ML-DFT-r2SCAN gives Al2CoSc6 (Fmmm) a largest spin moment within a sphere of 1.37 μB.

ML-DFT-r2SCAN predicts that ZnIr2 (Pnma) has a largest spin moment within a sphere of 0.34 μB.